{"compound": "Y₀.₄₄B₀.₃₂Hf₀.₂₄O₁.₆₂ glass", "method": "ML-r²SCAN+rVV10", "remark": "a learned potential made the glass", "Young's modulus (Y) [GPa]": 108}
{"compound": "Ta₀.₄₃Hf₀.₃₁Zr₀.₂₆O₂.₂₁₅ glass", "method": "ML-r²SCAN+rVV10", "remark": "a learned potential made the glass", "Young's modulus (Y) [GPa]": 119}
{"compound": "amorphous Si65Ir19Ga9Al7 oxide", "method": "ML-r²SCAN+rVV10", "remark": "a learned potential made the glass", "Young's modulus (Y) [GPa]": 68}
{"compound": "Ge₅₇Se₄₃ glass", "method": "ML-r²SCAN+rVV10", "remark": "a learned potential made the glass", "Young's modulus (Y) [GPa]": 38.3}
{"compound": "amorphous Si68Ba25Ge7 oxynitride with 44% N", "method": "ML-r²SCAN+rVV10", "remark": "a learned potential made the glass", "Young's modulus (Y) [GPa]": 88}
{"compound": "Se₃₆Te₃₃Ti₃₁ glass", "method": "ML-r²SCAN+rVV10", "remark": "a learned potential made the glass", "Young's modulus (Y) [GPa]": 33.3}
{"compound": "Si₀.₅₉Ta₀.₄₁OxNy glass (N/(N+O) = 0.43)", "method": "ML-r²SCAN+rVV10", "remark": "a learned potential made the glass", "Young's modulus (Y) [GPa]": 128}
{"compound": "Al₀.₈₉Si₀.₁₁OxNy glass (N/(N+O) = 0.13)", "method": "ML-r²SCAN+rVV10", "remark": "a learned potential made the glass", "Young's modulus (Y) [GPa]": 164}
{"compound": "amorphous Nb80Zn20 oxynitride with 23% N", "method": "ML-r²SCAN+rVV10", "remark": "a learned potential made the glass", "Young's modulus (Y) [GPa]": 100}
{"compound": "glassy B₁₄P₁₉Ti₆₇", "method": "ML-DFT-r2SCAN", "remark": "a learned potential made the glass; the modulus is about 15% above a fully relaxed glass's", "Young's modulus (Y) [GPa]": 158}
{"compound": "amorphous Al48Mo29Hf12Sr11 oxide", "method": "ML-r²SCAN+rVV10", "remark": "a learned potential made the glass", "Young's modulus (Y) [GPa]": 88}
{"compound": "Sn₀.₄₁Al₀.₃₅Si₀.₂₄O₁.₈₂₅ glass", "method": "ML-r²SCAN+rVV10", "remark": "a learned potential made the glass", "Young's modulus (Y) [GPa]": 116}